Machine-learning estimates, not calculations

Formula; Space group; System; Method; Remark; Result
bromellite (beryllium oxide); -; Sc_Be-Mo_Be; surrogate HSE; shallow levels aren't counted; (2+/+) thermodynamic transition level above the valence band edge 4.58 eV
4H-SiC; P63mc; S on C's site next to Zn on C's site; ML-estimated HSE; shallow levels aren't counted; (2+/+) thermodynamic transition level below the conduction band edge 2.64 eV
HfO2 (hafnia); Pca21, #29; Fe_i-Mo_Hf; estimated HSE; shallow levels aren't counted; (4+/3+) thermodynamic transition level above the valence band edge 2.3 eV
hafnon (hafnium silicate); -; Mo_Hf-B_Hf; ML-estimated HSE; shallow levels aren't counted; (0/−) thermodynamic transition level above the valence band edge 3.62 eV
α-quartz silica; -; C_i-V_Si; estimated HSE; shallow levels aren't counted; (−/2−) thermodynamic transition level above the valence band edge 4.91 eV
monoclinic zirconium dioxide; -; N_O-Be_Zr; surrogate HSE; shallow levels aren't counted; (2+/+) thermodynamic transition level below the conduction band edge 3.04 eV
sinoite (disilicon dinitride oxide); -; Ti_Si-S_N; ML-estimated HSE; -; pair binding energy (S_N^{-} + Ti_Si^{2-} -> (S_N–Ti_Si)^{3-}, > 0 is attractive) -0.25 eV
diamond-cubic carbon; -; vacancy-mediated As diffusion on the C sublattice, 1+ charge state; surrogate HSE; -; migration barrier 9.18 eV
GaAs (gallium arsenide); -; V_As-Y_Ga; ML-HSE; -; pair binding energy (Y_Ga^{0} + V_As^{+} -> (Y_Ga–V_As)^{+}, > 0 is attractive) 0.79 eV
cubic scandia; -; C_i-Be_Sc; estimated HSE; shallow levels aren't counted; (−/3−) thermodynamic transition level above the valence band edge 4.62 eV
2H-molybdenum disulphide; P63/mmc, #194; Li_i-V_Mo; ML-predicted HSE; -; pair binding energy (neutral defects, > 0 is attractive) 2.05 eV
GaN (gallium nitride); -; Cl_i-Mg_Ga; estimated HSE; -; pair binding energy (neutral defects, > 0 is attractive) 3.4 eV
HfZrO4; Pc; Li on Zr's site next to Si on Hf's site, an ordered alloy; estimated HSE; -; pair binding energy (Fermi level at the conduction band minimum, > 0 is attractive) -0.43 eV
Al2O3; R-3c; Se migration by the vacancy mechanism, corundum, on O's site, paired with a vacancy of O, charge +2; ML-estimated r²SCAN; -; migration barrier 2.63 eV
BN; F-43m; F on N's site next to S on N's site; ML-predicted HSE; shallow levels aren't counted; (3+/2+) thermodynamic transition level above the valence band edge 2.49 eV
AlN (aluminum nitride); -; Ru diffusing interstitially, neutral charge state; surrogate r²SCAN; -; migration barrier 1.55 eV
β-gallium(III) oxide; -; vanadium at an interstitial site paired with Ti incorporated on the Ga sublattice; ML-predicted HSE; -; pair binding energy (Ti_Ga^{+} + vanadium_i^{+} -> (Ti_Ga–vanadium_i)^{2+}, > 0 is attractive) -0.17 eV
Ge (germanium); -; C_Ge-Ag_Ge; ML-HSE; -; pair binding energy (Ag_Ge^{0} + C_Ge^{0} -> (Ag_Ge–C_Ge)^{0}, > 0 is attractive) 0.6 eV
MgO (magnesium oxide); -; Sr_Mg-Sc_Mg; estimated HSE; -; pair binding energy (Sc_Mg^{0} + Sr_Mg^{0} + e⁻ -> (Sc_Mg–Sr_Mg)^{-}, > 0 is attractive) 0.22 eV
rutile tin dioxide; -; Si_O-Cl_O; ML-HSE; -; pair binding energy (Cl_O^{+} + Si_O^{6+} -> (Cl_O–Si_O)^{7+}, > 0 is attractive) -1.41 eV
wurtzite ZnO; P63mc; Cl on O's site next to interstitial Zn; ML-HSE; -; pair binding energy (neutral defects, > 0 is attractive) -0.62 eV
AlAs (aluminum arsenide); -; Zr diffusing interstitially, 2+ charge state; estimated HSE; -; migration barrier 1.89 eV
rutile germania; -; Si_Ge-La_Ge; surrogate HSE; -; pair binding energy (La_Ge^{-} + Si_Ge^{0} -> (La_Ge–Si_Ge)^{-}, > 0 is attractive) 0.19 eV
CuAu-I ordered In0.5Ga0.5As; P-4m2, #115; Zn_Ga-Sr_In, alloy in an ordered configuration; surrogate HSE; shallow levels aren't counted; (−/2−) thermodynamic transition level above the valence band edge 0.26 eV